Within ML-r2SCAN+rVV10, Co(0001) on Nb-terminated NbB2(0001) (remark: this method failed a lab check) is found to have a work of separation of 5.20 J/m².
Within ML-r2SCAN+rVV10, melt-quenched amorphous Sn0.6Ga0.25Te0.15O1.875 (remark: a learned potential made the glass) is found to have a Young's modulus of 113 GPa.
Within ML-DFT-r2SCAN, the (221) facet of LiMg4As3 (P4/mmm, tetragonal) is found to have an ionization energy of 4.10 eV.
Dilute-limit Ge incorporation in hafnium (Hf) (P63/mmc, hexagonal) was studied in ML-DFT-r2SCAN, where its heat of solution from its element equals -0.63 eV.
amorphous Al0.7Si0.3O0.37N0.86 on InP was studied in ML-r2SCAN with hybrid band edges (remark: a learned potential made the glass; this method failed a lab check), where its electron barrier equals 2.35 eV.
Within ML-r2SCAN+rVV10, melt-quenched amorphous Nb0.91W0.09O2.545 (remark: a learned potential made the glass) is found to have a formation energy of -2.76 eV/atom.
Within ML-DFT-r2SCAN, melt-quenched amorphous Al0.59Ta0.21Ga0.2O1.71 (remark: a learned potential made the glass) is found to have a formation energy of -2.93 eV/atom.
Na2Cu5Si4O14 (P-1, triclinic) was studied in ML-PBEsol+U, where its electronic permittivity equals 3.61.
Within ML-DFT-r2SCAN, LiTbGe (P-62m, hexagonal) (remark: 4f levels left out) is found to have a predicted band gap of 0.00 eV.
Tl2LaCeSe4 (P2/m, monoclinic) was studied in ML-r2SCAN+rVV10, where its mean electron mass equals 10.3 m_e.
NaAlH4 (I41/a) was studied in ML-DFT-r2SCAN, where its hole mass equals 2.19 m_e.
Y3Pt2Zn4 (C2/m, monoclinic) was studied in ML-DFT-r2SCAN, where its bulk modulus equals 90 GPa.
The (010) facet of MgZn3Ni8O8F8 (P-1, triclinic) (from the bulk band edges) was studied in ML-DFT-r2SCAN, where its ionization energy equals 5.53 eV.
Within ML-r2SCAN+rVV10, face-centered cubic Pt(100) on a face-centered cubic Au(100) substrate (remark: this method failed a lab check) is found to have a work of separation of 3.47 J/m².
Within ML-DFT-HSE06, Zn2InPN4 (I-4, tetragonal) is found to have a predicted band gap of 2.83 eV.
the Ga0.5625In0.4375As/CdS heterojunction, coherently strained to (001)-oriented InP was studied in ML-HSE06+SOC (remark: this method failed a lab check), where its electron barrier from the first layer into the second equals 0.06 eV.
Within ML-DFT-r2SCAN, HfSiO4 with a SbSr metal gate (remark: a learned potential made the glass; this method failed a lab check) is found to have an effective work function of 3.74 eV.
SrPdO3 (C2221, orthorhombic) (at 300 K) was studied in ML-DFT-r2SCAN, where its isotopically pure lattice thermal conductivity equals 6.6 W/(m K).
Within ML-DFT-r2SCAN, a dilute Ca solute in Nb (P63/mmc) is found to have a heat of solution from its element of 2.25 eV.
CaCu(TeO3)2 (C2/c) was studied in ML-DFT-HSE06, where its predicted band gap equals 3.63 eV.
YIn3 on InP(110) was studied in ML-DFT-r2SCAN, where its interface energy equals 0.25 J/m².
La7YTi4Si16Pt12 (Pmmn, orthorhombic) was studied in ML-DFT-r2SCAN, where its bulk modulus equals 139 GPa.
Within ML-r2SCAN+rVV10 on a learned potential's paths, Se migration by the vacancy mechanism in HgSe (F-43m) (path: the easiest) is found to have a migration barrier of 0.72 eV.
K3HICl (Amm2, orthorhombic) was studied in ML-DFT-HSE06, where its predicted band gap equals 4.67 eV.
Within ML-r2SCAN+U, Ti7Tl2RuO17 (P2/c, monoclinic) is found to have a hole mass of 15.1 m_e.
Within ML-r2SCAN+U, Ba4In2Co8O23 (Pc, monoclinic) is found to have a hole mass of 10.3 m_e.
Within ML-r2SCAN+U, CaCoPtO6 (P312, trigonal) is found to have a predicted band gap of 0.00 eV.
Within ML-r2SCAN and HSE06, Al2SiO5 (Pca21, orthorhombic) is found to have an electronic permittivity of 2.49.
Ca13Hf3C6O18 (P-1, triclinic) was studied in ML-DFT-r2SCAN, where its energy of formation equals -2.67 eV/atom.
Within ML-DFT-r2SCAN, Ag3As3PdAu4 (P-1) is found to have a plasma frequency of 3.87 eV.
Within ML-HSE06+SOC, the AlSb0.875As0.125/Al0.125Ga0.875As0.1875Sb0.8125 heterojunction, coherently strained to (001)-oriented GaSb (remark: this method failed a lab check) is found to have a hole barrier from the first layer into the second of -0.42 eV.
Within ML-DFT-r2SCAN, the (100) facet of Ba2EuNbO6 (C2/c, monoclinic) is found to have a surface energy of 0.99 J/m2.